ML-r2SCAN with HSE06's shift predicts that non-crystalline HfO<sub>2</sub>–Al<sub>2</sub>O<sub>3</sub>–WO<sub>3</sub> (86.3 mol% HfO<sub>2</sub>, 5.3 mol% Al<sub>2</sub>O<sub>3</sub>, 8.4 mol% WO<sub>3</sub>) (remark: a learned potential made the glass; this method failed a lab check) has a predicted Tauc gap of 4.39 eV.
ML-r2SCAN with HSE06's shift gives amorphous Ge25Te38S37 (remark: a learned potential made the glass; this method failed a lab check) a predicted Tauc gap of 0.94 eV.
ML-r2SCAN with HSE06's shift predicts that non-crystalline Zr<sub>0.47</sub>Al<sub>0.31</sub>Hf<sub>0.11</sub>Y<sub>0.11</sub>O<sub>1.58</sub>N<sub>0.14</sub> (remark: a learned potential made the glass; this method failed a lab check) has a predicted Tauc gap of 4.38 eV.
ML-r2SCAN with HSE06's shift predicts that non-crystalline ZrO<sub>2</sub>–SiO<sub>2</sub>–Ta<sub>2</sub>O<sub>5</sub> (61.1 mol% ZrO<sub>2</sub>, 35.2 mol% SiO<sub>2</sub>, 3.6 mol% Ta<sub>2</sub>O<sub>5</sub>) (remark: a learned potential made the glass; this method failed a lab check) has a predicted Tauc gap of 5.27 eV.
ML-r2SCAN with HSE06's shift predicts that amorphous Ge64S23Te13 (remark: a learned potential made the glass; this method failed a lab check) has a predicted Tauc gap of 0.42 eV.
ML-r2SCAN with HSE06's shift gives non-crystalline Si<sub>0.89</sub>Hf<sub>0.11</sub>O<sub>0.26</sub>N<sub>1.16</sub> (remark: a learned potential made the glass; this method failed a lab check) a predicted Tauc gap of 3.91 eV.
ML-r2SCAN with HSE06's shift predicts that non-crystalline Hf<sub>35</sub>Se<sub>65</sub> (at.%) (remark: a learned potential made the glass; this method failed a lab check) has a predicted Tauc gap of 2.39 eV.
ML-r2SCAN with HSE06's shift predicts that amorphous Bi59Al41 oxynitride with 57% N (remark: a learned potential made the glass; this method failed a lab check) has a predicted Tauc gap of 2.40 eV.
ML-r2SCAN with HSE06's shift gives amorphous Ge40Hf33Te27 (remark: a learned potential made the glass; this method failed a lab check) a predicted Tauc gap of 1.54 eV.
ML-r2SCAN with HSE06's shift gives non-crystalline Al<sub>51</sub>Ge<sub>10</sub>Si<sub>39</sub> (at.%) (remark: a learned potential made the glass; this method failed a lab check) a predicted Tauc gap of 1.59 eV.
ML-r2SCAN with HSE06's shift gives non-crystalline Te<sub>8</sub>Se<sub>92</sub> (at.%) (remark: a learned potential made the glass; this method failed a lab check) a predicted Tauc gap of 1.29 eV.
ML-r2SCAN with HSE06's shift predicts that amorphous Ge11Sn15Te44Se30 (remark: a learned potential made the glass; this method failed a lab check) has a predicted Tauc gap of 0.61 eV.
ML-r2SCAN with HSE06's shift predicts that amorphous Ge53Si23Se24 (remark: a learned potential made the glass; this method failed a lab check) has a predicted Tauc gap of 0.78 eV.
ML-r2SCAN with HSE06's shift gives non-crystalline Al<sub>17</sub>Ge<sub>20</sub>Te<sub>63</sub> (at.%) (remark: a learned potential made the glass; this method failed a lab check) a predicted Tauc gap of 0.72 eV.
ML-r2SCAN with HSE06's shift gives amorphous B92Fe8 oxynitride with 67% N (remark: a learned potential made the glass; this method failed a lab check) a predicted Tauc gap of 4.14 eV.
ML-r2SCAN with HSE06's shift gives amorphous Ge85Ir15 oxide (remark: a learned potential made the glass; this method failed a lab check) a predicted Tauc gap of 4.41 eV.
ML-r2SCAN with HSE06's shift gives non-crystalline ZnO–In<sub>2</sub>O<sub>3</sub>–WO<sub>3</sub> (54.9 mol% ZnO, 22 mol% In<sub>2</sub>O<sub>3</sub>, 23.2 mol% WO<sub>3</sub>) (remark: a learned potential made the glass; this method failed a lab check) a predicted Tauc gap of 3.26 eV.
ML-r2SCAN with HSE06's shift gives amorphous Zr75Si20Al5 oxide (remark: a learned potential made the glass; this method failed a lab check) a predicted Tauc gap of 5.27 eV.
ML-r2SCAN with HSE06's shift gives non-crystalline ZrO<sub>2</sub>–ZnO–B<sub>2</sub>O<sub>3</sub> (69.9 mol% ZrO<sub>2</sub>, 22.6 mol% ZnO, 7.5 mol% B<sub>2</sub>O<sub>3</sub>) (remark: a learned potential made the glass; this method failed a lab check) a predicted Tauc gap of 5.12 eV.
ML-r2SCAN with HSE06's shift predicts that non-crystalline Ge<sub>9</sub>As<sub>30</sub>B<sub>12</sub>Se<sub>49</sub> (at.%) (remark: a learned potential made the glass; this method failed a lab check) has a predicted Tauc gap of 1.55 eV.
ML-r2SCAN with HSE06's shift predicts that non-crystalline MgO–In<sub>2</sub>O<sub>3</sub> (85.7 mol% MgO, 14.3 mol% In<sub>2</sub>O<sub>3</sub>) (remark: a learned potential made the glass; this method failed a lab check) has a predicted Tauc gap of 3.11 eV.
ML-r2SCAN with HSE06's shift predicts that amorphous Au81W12La7 oxide (remark: a learned potential made the glass; this method failed a lab check) has a predicted Tauc gap of 3.16 eV.
ML-r2SCAN with HSE06's shift predicts that non-crystalline Sb<sub>39</sub>Te<sub>47</sub>S<sub>14</sub> (at.%) (remark: a learned potential made the glass; this method failed a lab check) has a predicted Tauc gap of 0.79 eV.
ML-r2SCAN with HSE06's shift predicts that non-crystalline Ta<sub>2</sub>O<sub>5</sub>–SiO<sub>2</sub>–HfO<sub>2</sub> (24.2 mol% Ta<sub>2</sub>O<sub>5</sub>, 46 mol% SiO<sub>2</sub>, 29.8 mol% HfO<sub>2</sub>) (remark: a learned potential made the glass; this method failed a lab check) has a predicted Tauc gap of 5.09 eV.